ML-r²SCAN gives BeAlSiO3N (F222) an ion-clamped dielectric constant (r²SCAN) of 3.0. ML-HSE06 predicts that Ba<sub>2</sub>CaO<sub>6</sub>Te (Fm-3m, no. 225) has an electronic dielectric constant of 3.5. ML-r²SCAN gives HfLa<sub>2</sub>O<sub>5</sub> (C2/c, no. 15) an electronic dielectric constant of 4.3. ML-r²SCAN and r²SCAN+rVV10 predicts that Cl<sub>2</sub>KO<sub>3</sub>SeY (C2, no. 5) has an electronic dielectric constant of 2.8.